In place of calculations or measurements, all entries below give a machine-learned model's estimate of what the named method would yield. Some random noise has been added.

The value we adopt for the surrogate HSE06 binding energy (positive if they attract) (between neutral defects) of the complex formed by Sb on the O site and interstitial Cr in sinoite (N2OSi2) is about 4.59 eV.
This section concerns a F–Be defect pair (Fᵢ–Be_Zr) in zircon-type ZrSiO₄, whose binding energy of the complex for neutral defects (energy released on pairing) in surrogate HSE06 is about 2.68 eV.
Note that the surrogate HSE06 defect binding energy (pair and separate parts all uncharged, positive means bound) for a single O adatom and the F-on-Se substitution side by side in single-layer molybdenum diselenide is 1.40 eV.
We report the surrogate HSE06 pair binding energy (energy cost of separating the pair) for neutral pair from neutral constituents for the vacancy–cadmium complex (VBe–CdBe) in wurtzite beryllia as 1.88 eV.
Q: What is the surrogate HSE06 binding energy (energy cost of separating the pair) for neutral defects for an aluminum substitutional on cadmium adjacent to an antimony substitutional on cadmium in cubic CdTe? A: 0.7 eV.
In this work, the defect binding energy (pair and separate parts all uncharged, positive means bound) for a defect pair in single-layer tungsten disulfide with Zr substituting for W next to the W vacancy at the surrogate HSE06 level is 0.1 eV.
The short answer is that the surrogate HSE06 binding energy (positive if they attract) (between neutral defects) for an oxygen vacancy next to the niobium interstitial in alpha-quartz silicon dioxide is 3.39 eV.
